Crystal; Symmetry; Case; Method; Electron band mass [m₀]
BaAgScSeO₂; Cmcm; -; ML-r²SCAN; 0.8
AcMg2TaN4; Pmn21; carriers: electrons; ML-HSE06 with spin-orbit coupling where it matters, over all directions; 0.4
Cs₂K₂At₂PbCl₁₂; I-42m; -; ML-r²SCAN+rVV10; 1.2
CsMn4NCl6; P-1; -; ML-r²SCAN+U+rVV10; 6
Ca2SnGeP4; I-4; -; ML-r²SCAN; 1.0
Rb₂NiPt₂Se₄; Pccn; -; ML-r²SCAN+rVV10; 1.1
Ba₂Ca₂U₂GaBO₁₂; P1; -; ML-r²SCAN+U; 5
Be₄₉C₁₇N₁₀; Cm; -; ML-r²SCAN; 0.5
Cs₂RbBiCl₆; P2₁/c; -; ML-r²SCAN+rVV10; 1.4
Sr2OClF; P3m1; -; ML-r²SCAN+rVV10; 0.5
Sr₂As₂W₃O₁₆; Pbca; -; ML-r²SCAN; 4
Mg₂SbN₃; Cmc2₁; -; ML-r²SCAN; 0.25
Rb₂TcBr₄F₂; C2/m; -; ML-r²SCAN+rVV10; 19
Zn₃AsBr₃; Pm; -; ML-r²SCAN+rVV10; 0.23
Sb2Se3O6; P-1; -; ML-r²SCAN+rVV10; 1.0
K₃Mg₂CdN₃; P4/nmm; -; ML-r²SCAN+rVV10; 0.3
AgV₃(SeO₄)₂(OH)₆; R-3m; -; ML-r²SCAN+U; 8
BaHNO₃; P2₁/c; -; ML-r²SCAN+U+rVV10; 5
K₂PbSnI₂Cl₄; P2₁/c; -; ML-r²SCAN+rVV10; 0.4
Ra3Nb2VO9; P-3m1; -; ML-r²SCAN+U; 1.1
Si₆Ge₄Ru₅O₃₀; C2; -; ML-r²SCAN, without spin-orbit coupling, over all directions; 10
Cs₅TlBr₆; C2/m; -; ML-r²SCAN+rVV10; 1.0
Li₃Cd₆CuCl₁₆; I-42d; -; ML-r²SCAN+U; 0.4
Cr2IrRhF12; P-1; -; ML-r²SCAN+U+rVV10; 4